Estimates from a network trained on simulations for materials that may not exist (not first-principles results).

ML-r²SCAN+rVV10 predicts that a C19H13BF2N2O2(3 1 -1) slab (#9) has a surface energy of 0.17 J/m².
ML-r2SCAN gives a Zr6Sc4SiN2(10-12) slab (#194) a surface energy of 1.70 J/m².
ML-r2SCAN predicts that the (1 0 -1) surface plane of thallium titanium sulfide (Tl4Ti2S11) (#5) has a surface energy of 0.14 J/m².
ML-r2SCAN gives the (0 1 0) surface plane of calcium molybdenum technetium oxide (Ca2MoTc2O12) (#15) a surface energy of 0.28 J/m².
ML-r2SCAN gives the (0 0 1) surface plane of yttrium lanthanum phosphide (Y4La5P18) (#123) a surface energy of 0.72 J/m².
ML-r2SCAN gives the (1 0 1) surface plane of niobium vanadium silicide (Nb36VSi23) (#25) a surface energy of 2.36 J/m².
ML-r2SCAN predicts that the (10-10) surface of V16B7Rh3 (P3m1) has a surface energy of 3.13 J/m².
ML-r²SCAN+rVV10 predicts that the (12-1) surface of AgN9S (P21/c) has a surface energy of 0.19 J/m².
ML-r2SCAN predicts that the (1 1 -1) surface plane of Y-Mg-Zn compound Y2Mg3Zn2 (#12) has a surface energy of 1.06 J/m².
ML-r2SCAN predicts that the (0 1 0) surface plane of copper zinc germanide (Cu3Zn2Ge2) (#71) has a surface energy of 0.80 J/m².
ML-r2SCAN gives the (10-11) surface plane of scandium technetium germanide (ScTcGe) (#189) a surface energy of 1.88 J/m².
ML-r2SCAN predicts that the (1 1 -1) surface plane of calcium nickel niobium oxide (Ca2NiNb2O8) (#15) has a surface energy of 1.00 J/m².
ML-r2SCAN gives the (01-18) surface plane of Fe-Sn compound Fe2Sn (#166) a surface energy of 1.18 J/m².
ML-r²SCAN+rVV10 gives a C3H6N8(1 0 0) slab (#2) a surface energy of 0.17 J/m².
ML-r2SCAN gives the (104) surface of LaBiI2Cl4 (Amm2) a surface energy of 0.11 J/m².
ML-r2SCAN gives the (1 0 0) surface plane of Pd-Y-Al compound Pd2YAl (#225) a surface energy of 1.41 J/m².